Surrogate-model predictions

At the surrogate r²SCAN+rVV10 level, Fm-3m Pd(111) on P-421c Pd4Se(001) shows a work of separation of 3.15 J/m².

According to surrogate r²SCAN+rVV10, P-3m1 Zr5Te6(10-10) on P63/mmc Ti(10-10) has a work of separation of 2.54 J/m².

According to surrogate r²SCAN+rVV10, tetragonal CoPt(001)/orthorhombic SrRuO₃(100) has a work of separation of 2.56 J/m².

At the surrogate r²SCAN+rVV10 level, bcc Ta(110)/tetragonal WB(112) shows a work of separation of 5.49 J/m².

At the surrogate r²SCAN+rVV10 level, tetragonal MoO₂(101)/tetragonal Nb₅Ge₃(101) shows a work of separation of 3.38 J/m².

At the surrogate r²SCAN+rVV10 level, α2-Ti₃Al(101̄0)/tetragonal CdSnAs₂(110) (remark: this method failed a lab check: work of separation) shows a work of separation of 2.56 J/m².

According to surrogate r²SCAN+rVV10, P-6m2 WN(0001) on Pnma TcP3(100) (remark: this method failed a lab check: work of separation) has a work of separation of 4.22 J/m².

According to surrogate r²SCAN+rVV10, monoclinic Hf₂Te(100)/rhombohedral NaLuS₂(0001) (remark: this method failed a lab check: work of separation) has a work of separation of 0.5 J/m².

At the surrogate r²SCAN+rVV10 level, the Cu₃Au(111)/TiSi₂(001) (C54 structure) interface (remark: this method has passed no lab check, and failed one on pairs that react) shows a work of separation of 3.07 J/m².

According to surrogate r²SCAN+rVV10, P6/mmm ThIr5(10-10) on Pm-3m TiRe(100) has a work of separation of 5.74 J/m².

At the surrogate r²SCAN+rVV10 level, cubic Ag₂O(110)/cubic AgCl(110) shows a work of separation of 1.07 J/m².

At the surrogate r²SCAN+rVV10 level, hexagonal Tc(101̄0)/tetragonal TiGa₃(112) shows a work of separation of 3.88 J/m².

According to surrogate r²SCAN+rVV10, Chevrel-phase Mo₃Te₄(101̄1)/cubic HfO₂(110) (remark: this method failed a lab check: work of separation) has a work of separation of 0.67 J/m².

At the surrogate r²SCAN+rVV10 level, Fm-3m Ir2P(110) on Pm-3m MgPd(100) shows a work of separation of 3.19 J/m².

At the surrogate r²SCAN+rVV10 level, orthorhombic antiperovskite Sr₃SiO(010)/orthorhombic BiF₃(010) shows a work of separation of 1.69 J/m².

At the surrogate r²SCAN+rVV10 level, AlB2-type ThNi₂(0001)/hexagonal Zr(101̄0) shows a work of separation of 4.51 J/m².

At the surrogate r²SCAN+rVV10 level, bcc Ta(110)/hexagonal ScTe(101̄0) shows a work of separation of 1.45 J/m².

According to surrogate r²SCAN+rVV10, cubic InSb(100)/rhombohedral SrCN₂(011̄2) has a work of separation of 0.38 J/m².

At the surrogate r²SCAN+rVV10 level, orthorhombic YSi(010)/cubic TaN(100) shows a work of separation of 1.65 J/m².

At the surrogate r²SCAN+rVV10 level, Fd-3m Y2Ti2O7(100) on P42/nmc ZrO2(001) shows a work of separation of 2.05 J/m².

At the surrogate r²SCAN+rVV10 level, TiSi₂(021) [Cmcm]/cubic PbSe(111) (remark: this method failed a lab check: work of separation) shows a work of separation of 0.73 J/m².

At the surrogate r²SCAN+rVV10 level, monoclinic TaSb₂(101̄)/cubic Ir(110) shows a work of separation of 3.4 J/m².

At the surrogate r²SCAN+rVV10 level, Pm-3m NiAl(110) on P4/mmm Ba2Nb5O9(001) shows a work of separation of 1.42 J/m².

According to surrogate r²SCAN+rVV10, the Ca(111)/CoSi₂(110) (fluorite type) interface (remark: this method has passed no lab check, and failed one on pairs that react) has a work of separation of 2.48 J/m².

At the surrogate r²SCAN+rVV10 level, orthorhombic SrSnO₃(001)/perovskite GdScO₃(001) shows a work of separation of 3.35 J/m².

According to surrogate r²SCAN+rVV10, fcc Au(111)/orthorhombic Hf₃AlN(010) has a work of separation of 4.19 J/m².

According to surrogate r²SCAN+rVV10, hexagonal Sc₅Si₃(101̄0)/hexagonal Pt₂Si₃(101̄0) has a work of separation of 3.1 J/m².

At the surrogate r²SCAN+rVV10 level, cubic ScPd₃(100)/orthorhombic InGaN₂(100) [wurtzite (11-20)] (remark: this method failed a lab check: work of separation) shows a work of separation of 3.58 J/m².

At the surrogate r²SCAN+rVV10 level, the Tl(0001)/BaF₂(111) (fluorite type) interface (remark: this method failed a lab check: a work of adhesion's change between two substrates) shows a work of separation of 0.36 J/m².

According to surrogate r²SCAN+rVV10, cubic ZrB₁₂(111)/hexagonal V₂AlC(0001) has a work of separation of 7.87 J/m².

According to surrogate r²SCAN+rVV10, the Sn(100)/Bi₂O₃(010) (bismite type) interface (remark: this method failed a lab check: a work of adhesion's change between two substrates) has a work of separation of 0.57 J/m².

At the surrogate r²SCAN+rVV10 level, cubic RbAu(110)/cubic GaN(110) shows a work of separation of 0.8 J/m².